Approximate values: calculated results with some random noise added.

Next is the tantalum-yttrium pair (Ta(Hf)–Y(Hf)) in ferroelectric orthorhombic hafnium dioxide (remark: some electrons of Ta_Hf–Y_Hf(-4) may be the host's own; some electrons of Ta_Hf–Y_Hf(-5) may be the host's own; Ta_Hf–Y_Hf(-5) may not be converged), where approximate r2SCAN puts the transition level above valence band (-4/-5) at 5.2 eV.
We report the approximate r2SCAN transition level above valence band (-1/-2) for the hafnium-silicon pair (Hf(Al)–Si(Al)) in theta-aluminium oxide as 5.25 eV.
Evaluating the transition level above valence band (+1/0) for As on C's site next to a vacancy of C in C (Fd-3m) with approximate HSE06 gives 1.0 eV.
For a vacancy of O next to a vacancy of O in alpha-Al2O3 (R-3c), the approximate r2SCAN transition level above valence band (-1/-2) is about 6.5 eV.
Applied to a missing molybdenum atom in 2H-molybdenum(IV) sulfide, approximate HSE06 gives the transition level above valence band (-1/-2) as 1.3 eV.
Result for Sc on Al's site next to interstitial N in wurtzite AlN (P63mc), approximate PBE0 level, transition level above valence band (0/-1): 2.6 eV.
If you need the transition level above valence band (+2/+1) for the germanium-vacancy pair (Ge(Al)–v(Al)) in corundum (aluminium oxide) (remark: Ge_Al–v_Al(+2) can rearrange into a lower defect; the host may rearrange around Ge_Al–v_Al(+2); Ge_Al–v_Al can rearrange into a lower defect), approximate HSE06 gives 0.73 eV.
For the lanthanum-lanthanum pair (La(Al)–La(Al)) in α-aluminium oxide (R-3c), approximate r2SCAN gives the transition level above valence band (0/-1) as about 7.0 eV.
According to approximate HSE06, the transition level above valence band (0/-1) for the carbon-vacancy pair (C(S)–v(S)) in 2H-tungsten(IV) sulfide equals 1.0 eV.
For interstitial gallium in wurtzite gallium mononitride, the transition level above valence band (+3/+2) at the approximate r2SCAN level of theory is 1.27 eV.
The predicted transition level above valence band (-1/-2) for the gallium-tantalum pair (Ga(Hf)–Ta(Hf)) in ordered Hf0.5Zr0.5O2 (Pc, ordered alloy phase), using approximate HSE06, is about 5.34 eV.
Turning to Al on Y's site next to a vacancy of O in cubic Y2O3 (Ia-3), the approximate PBE0 transition level above valence band (+1/0) amounts to 5.0 eV.
We consider the tungsten-hydrogen pair (W(Hf)–H(i)) in m-hafnium dioxide, for which the approximate PBE0 transition level above valence band (+2/+1) is about 3.44 eV.
